Estimates for ideal, clean interfaces

{"formula": "Pm-3m VIr3(110) on Cmcm CaPtO3(110)", "xc": "ML-predicted r2SCAN+rVV10", "remark": "this method failed a lab check: work of separation", "work of separation per unit area [J/m^2]": 4.6}
{"formula": "cubic aluminum arsenide (110) on a chalcopyrite magnesium germanium arsenide (110) substrate", "xc": "ML-predicted r2SCAN+rVV10", "work of separation per unit area [J/m^2]": 1.7}
{"formula": "hexagonal tantalum diboride (10-12) on a tetragonal magnesium fluoride (110) substrate", "xc": "ML-predicted r2SCAN+rVV10", "remark": "this method failed a lab check: work of separation", "work of separation per unit area [J/m^2]": 1.3}
{"formula": "AlB2-type ThNi2 (10-10) on an α-CaF2 (110) substrate", "xc": "ML-predicted r2SCAN+rVV10", "remark": "this method failed a lab check: work of separation", "work of separation per unit area [J/m^2]": 1.2}
{"formula": "body-centered cubic niobium (110) on a monoclinic copper germanium selenide (010) substrate", "xc": "ML-predicted r2SCAN+rVV10", "remark": "this method failed a lab check: work of separation", "work of separation per unit area [J/m^2]": 3}
{"formula": "Ir(111) on SnO2-ended BaSnO3(001) (cubic perovskite structure)", "xc": "ML-predicted r2SCAN+rVV10", "remark": "this method failed a lab check: a work of adhesion's change between two substrates", "interface separation energy [J/m^2]": 2.1}
{"formula": "face-centered cubic gold (111) on a monoclinic titanium monoxide (20-1) substrate", "xc": "ML-predicted r2SCAN+rVV10", "work of separation per unit area [J/m^2]": 2.5}
{"formula": "layered hexagonal MgMoN2 (0001) on a tetragonal Ba2TiSi2O8 (100) substrate", "xc": "ML-predicted r2SCAN+rVV10", "work of separation per unit area [J/m^2]": 1.6}
{"formula": "tetragonal NbRu (111) on a M-GdNbO4 (010) substrate", "xc": "ML-predicted r2SCAN+rVV10", "remark": "this method failed a lab check: work of separation", "work of separation per unit area [J/m^2]": 1.7}
{"formula": "C2/m Sr2Ru3O10(100) on R-3m PdCoO2(0001)", "xc": "ML-predicted r2SCAN+rVV10", "work of separation per unit area [J/m^2]": 2.1}
{"formula": "tetragonal cobalt distannide (110) on a face-centered cubic palladium (100) substrate", "xc": "ML-predicted r2SCAN+rVV10", "work of separation per unit area [J/m^2]": 3.3}
{"formula": "tetragonal Zr2Ni (110) on a hexagonal LaZn5 (0001) substrate", "xc": "ML-predicted r2SCAN+rVV10", "work of separation per unit area [J/m^2]": 3.6}
{"formula": "Pnma PtSi(100) on P63/mmc Mg(10-11)", "xc": "ML-predicted r2SCAN+rVV10", "work of separation per unit area [J/m^2]": 2.5}
{"formula": "orthorhombic nickel monosilicide (001) on a trigonal CaCd2Sb2 (0001) substrate", "xc": "ML-predicted r2SCAN+rVV10", "remark": "this method failed a lab check: work of separation", "work of separation per unit area [J/m^2]": 1.3}
{"formula": "hexagonal magnesium (10-11) on a β-Li3Sb (111) substrate", "xc": "ML-predicted r2SCAN+rVV10", "remark": "this method failed a lab check: work of separation", "work of separation per unit area [J/m^2]": 0.6}
{"formula": "bcc chromium (111) on a cubic scandium antimonide (100) substrate", "xc": "ML-predicted r2SCAN+rVV10", "work of separation per unit area [J/m^2]": 2.1}
{"formula": "orthorhombic nickel germanide (001) on a tetragonal pentamolybdenum trisilicide (100) substrate", "xc": "ML-predicted r2SCAN+rVV10", "work of separation per unit area [J/m^2]": 3.5}
{"formula": "P63/mmc Be(0001) on R-3m KNdTe2(0001)", "xc": "ML-predicted r2SCAN+rVV10", "remark": "this method failed a lab check: work of separation", "work of separation per unit area [J/m^2]": 0.4}
{"formula": "orthorhombic copper diselenide (010) on a 413 MAX phase AlTi4N3 (0001) substrate", "xc": "ML-predicted r2SCAN+rVV10", "work of separation per unit area [J/m^2]": 3.9}
{"formula": "P63/mcm Zr5Al3C(10-10) on P-6m2 MoC(10-10)", "xc": "ML-predicted r2SCAN+rVV10", "work of separation per unit area [J/m^2]": 4.5}
{"formula": "hexagonal Zr5Ge3 (0001) on a tetragonal Th2N2Te (101) substrate", "xc": "ML-predicted r2SCAN+rVV10", "remark": "this method failed a lab check: work of separation", "work of separation per unit area [J/m^2]": 1.9}
{"formula": "pyrite-type palladium diarsenide (110) on an orthorhombic strontium hafnate (001) substrate", "xc": "ML-predicted r2SCAN+rVV10", "remark": "this method failed a lab check: work of separation", "work of separation per unit area [J/m^2]": 1.2}
{"formula": "I4/mmm TiGa3(101) on Im-3m K(110)", "xc": "ML-predicted r2SCAN+rVV10", "work of separation per unit area [J/m^2]": 1.1}
{"formula": "rhenium (0001)–beryllium aluminate (100) interface", "xc": "ML-predicted r2SCAN+rVV10", "remark": "this method failed a lab check: a work of adhesion's change between two substrates", "interface separation energy [J/m^2]": 1.6}
{"formula": "cubic HoTl (100) on a tetragonal SmSF (001) substrate", "xc": "ML-predicted r2SCAN+rVV10", "remark": "this method failed a lab check: work of separation", "work of separation per unit area [J/m^2]": 2.2}
{"formula": "P-3m1 SiTe2(0001) on Fm-3m Pt(111)", "xc": "ML-predicted r2SCAN+rVV10", "work of separation per unit area [J/m^2]": 2}
{"formula": "trigonal Ni2In3 (01-11) on a hexagonal magnesium (0001) substrate", "xc": "ML-predicted r2SCAN+rVV10", "work of separation per unit area [J/m^2]": 1.5}
{"formula": "orthorhombic platinum digermanide (010) on a cubic ScPtSb (110) substrate", "xc": "ML-predicted r2SCAN+rVV10", "remark": "this method failed a lab check: work of separation", "work of separation per unit area [J/m^2]": 1.9}
{"formula": "tetragonal AlGaAs2 (100) [zincblende (110)] on an orthorhombic Ba2ZnAs2 (010) substrate", "xc": "ML-predicted r2SCAN+rVV10", "work of separation per unit area [J/m^2]": 0.6}
{"formula": "cubic ruthenium aluminide (110) on a monoclinic bismuth vanadate (110) substrate", "xc": "ML-predicted r2SCAN+rVV10", "remark": "this method failed a lab check: work of separation", "work of separation per unit area [J/m^2]": 1.4}
{"formula": "I4/mmm NbPd3(001) on Im-3m Mo(111)", "xc": "ML-predicted r2SCAN+rVV10", "work of separation per unit area [J/m^2]": 4.6}
{"formula": "potassium (110)–baddeleyite-structured hafnium oxide (111) interface", "xc": "ML-predicted r2SCAN+rVV10", "remark": "this method failed a lab check: a work of adhesion's change between two substrates", "interface separation energy [J/m^2]": 0.6}